Surrogate-model predictions:

CsSb(PO4)2 [R-3] by ML-r²SCAN (remark: without LO-TO splitting) → highest optical phonon frequency at Γ 1228 1/cm
BaMgGe [Cmm2] by ML-r²SCAN (remark: without LO-TO splitting) → highest optical phonon frequency at Γ 244 1/cm
Mn3InGaAs4 [Pm, monoclinic] by ML-r2SCAN+rVV10 (remark: without LO-TO splitting) → highest optical phonon frequency at Γ 252 1/cm
ordered Mg0.25Hg0.25Cd0.5Se [I-42m, tetragonal] by ML-HSEsol (remark: without LO-TO splitting) → highest optical phonon frequency at Γ 288 1/cm
Te2PtS6 [C2/m] by ML-r2SCAN+rVV10 (remark: without LO-TO splitting) → highest optical phonon frequency at Γ 357 1/cm
CoSb2S4 [C2/c, monoclinic] by ML-r2SCAN+rVV10 (remark: without LO-TO splitting) → highest optical phonon frequency at Γ 346 1/cm
Ca2BeCdO4 [R-3m] by ML-HSEsol (remark: without LO-TO splitting) → highest optical phonon frequency at Γ 836 1/cm
Li3Zn2Ag9Ge2S16 [Cm, monoclinic] by ML-r²SCAN (remark: without LO-TO splitting) → highest optical phonon frequency at Γ 426 1/cm
ScMg11Zn [C2/m, monoclinic] by ML-r²SCAN (remark: without LO-TO splitting) → highest optical phonon frequency at Γ 331 1/cm
Fe2B2Sb2O9 [Pbam, orthorhombic] by ML-r²SCAN (remark: without LO-TO splitting) → highest optical phonon frequency at Γ 1329 1/cm
MgScP2AuSe7 [P-4, tetragonal] by ML-r2SCAN+rVV10 (remark: without LO-TO splitting) → highest optical phonon frequency at Γ 441 1/cm
Gd2RhNbO7 [Imma] by ML-r²SCAN (remark: without LO-TO splitting) → highest optical phonon frequency at Γ 791 1/cm